Crystal  Theory  Result
AgGaTe2(101) on top of Bi2Se3O10(11-1)  ML-r2SCAN+rVV10 with HSE06 band edges  VBO (AgGaTe2 relative to Bi2Se3O10) 3.0 eV
AlSb(110) on top of SrSi6N8(010)  ML-r2SCAN+rVV10 with HSE06 band edges  VBO (AlSb relative to SrSi6N8) 1.7 eV
Pmc21 ScAlN2(100) [wurtzite (11-20)] on R-3m AgInO2(01-12)  ML-r2SCAN+rVV10 with HSE06 band edges  VBO (ScAlN2 relative to AgInO2) 0.5 eV
tetragonal ZrO2(100) on top of La2Si2O7(001)  ML-r2SCAN+rVV10 with HSE06 band edges  VBO (ZrO2 relative to La2Si2O7) 0.2 eV
NaI(100) on top of BAs(110)  ML-r2SCAN+rVV10 with HSE06 band edges  VBO (NaI relative to BAs) -1.4 eV
MgSe(100) on top of Au2O3(010), fit 2  ML-r2SCAN+rVV10 with HSE06 band edges  VBO (MgSe relative to Au2O3) 0.4 eV
P42/mnm GeO2(100) on Pnma Sr3SiO(010), fit 3  ML-r2SCAN+rVV10 with HSE06 band edges  VBO (GeO2 relative to Sr3SiO) -3.8 eV
trigonal La2O3(0001) on top of SrTiO3(110)  ML-r2SCAN+rVV10 with HSE06 band edges  VBO (La2O3 relative to SrTiO3) 0.2 eV
Fm-3m BaS(100) on I4/mmm Ba2PbO4(001)  ML-r2SCAN+rVV10 with HSE06 band edges  VBO (BaS relative to Ba2PbO4) 0.9 eV
AgAlO2(11-20) on top of HfS2(0001)  ML-r2SCAN+rVV10 with HSE06 band edges  VBO (AgAlO2 relative to HfS2) 0.7 eV
Ba2ZnAs2(010) on top of Rb2S5(001)  ML-r2SCAN+rVV10 with HSE06 band edges  VBO (Ba2ZnAs2 relative to Rb2S5) 1.7 eV
P42/nmc Zn3P2(101) on P-4m2 HgCdTe2(001) [zincblende (100)]  ML-r2SCAN+rVV10 with HSE06 band edges  VBO (Zn3P2 relative to HgCdTe2) 0.4 eV